Machine-learning estimates, not calculations

1. Hf3Te2(001) (I4/mmm)/NbPd3(001) (I4/mmm): estimated r2SCAN+rVV10 work per unit area to separate the interface into two free surfaces 1.5 J/m^2
2. Fd-3m ZrW2(111) on R-3c Al2O3(0001): estimated r2SCAN+rVV10 (remark: this method failed a lab check: work of separation) work per unit area to separate the interface into two free surfaces 2.6 J/m^2